Task: estimate the ML-r²SCAN result for a neutral P vacancy defect in Ca3FeP3 (P63/m) (under phosphorus-rich conditions).
Answer: E_f 2.65 eV

Q: What does an ML model of a dielectric-dependent hybrid + SOC give for β-Al1.5In0.5O3/β-Al0.75In0.25GaO3 on β-Ga2O3(010) (remark: this method failed a lab check)?
A: The E_v(β-Al1.5In0.5O3) - E_v(β-Al0.75In0.25GaO3) is -0.26 eV.

Task: estimate the ML-r²SCAN result for IrMoO6 (P21/c).
Answer: shear modulus of elasticity 64 GPa

Q: What does ML-r2SCAN+rVV10 give for Bi2TeO6(010) (Cmce)/Nb5Si3(101) (I4/mcm) (remark: this method failed a lab check)?
A: The ideal work of separation (W_sep) is 4.08 J/m^2.

Task: estimate the ML-r²SCAN result for MoN on GaAs(001).
Answer: interfacial energy σ -2.16 J/m^2

Q: What does ML-r2SCAN and r2SCAN+rVV10 give for C6H8CdCl2N2 (P21/m)?
A: The ε_inf is 2.93.

Q: What does ML-r²SCAN give for InTa3N6 (Pna21)?
A: The electron effective mass m* is 0.96 m0.

Task: estimate the ML-r2SCAN+rVV10 result for the rutile-type SiO2(100)–Al(111) interface (remark: this method failed a lab check).
Answer: separation work 0.21 J/m^2